A fitted model's guesses for materials that may not exist (not simulated directly).

Zr₆Sc₂NbSe₃ [P6₃/mmc, no. 194] by ML-r2SCAN+rVV10 -> rigidity modulus 53 GPa